README: all listed values are machine-learned estimates of what the stated method would give and should not be cited as calculations or measurements. Some random noise has been added.

With exchange and correlation described by ML-HSE06, the binding energy (neutral pair relative to its separate neutral parts, positive if bound) for Se occupying one Ge site directly beside S at a site normally held by Si in SiGe (F-43m) is 2.07 eV.
Property: pair binding energy; system: the Ti_i defect as a nearest neighbour of Cl on the O sublattice in Ga2O3 (C2/m) (remark: all defects neutral); ML-HSE06 value: about -1.6 eV.
[ML-r2SCAN] The minimum segregation energy (interface minus semiconductor interior, at the most favourable site) for an interface between Zr2Si and SiGe(110) containing the Te-on-Si substitution (remark: an idealized interface) is about -2.4 eV.
Based on ML-r2SCAN, the interfacial segregation energy for substitutional B at the interface of Ti5Ge3 on Ge(001) (remark: an idealized interface) is estimated at about -0.5 eV.
Result for the nearest-neighbour pair of Nb on the Ge sublattice and the Ca_Ge substitutional defect in SiGe, ML-HSE06 level, defect-pair binding energy (all species neutral, positive for attraction): about 1.8 eV.
Q: What is the ML-r2SCAN work of separation after relaxation for Ir(001) deposited over O at 3/4 monolayer coverage on β-gallia-type Ga2O3(100) (remark: not checked against measurements)? A: about 0.3 J/m2.
With ML-r2SCAN, the relaxed work of adhesion for an interface holding Cr impurities at 1.4e15 cm⁻² between Mo(110) and A-type sesquioxide-type La2O3(0001) (remark: not checked against measurements) is 1.9 J/m2.
In the ML-r2SCAN description of Al at an interstitial site where Hf (hcp) meets Si(110) (remark: an idealized interface), the interface segregation energy is -3.1 eV.
For the defect-defect binding energy for a vacant Y site next to the Cl_i defect in Y2O3 (Ia-3) (remark: all defects neutral), the ML-HSE06 value is about 3.41 eV.
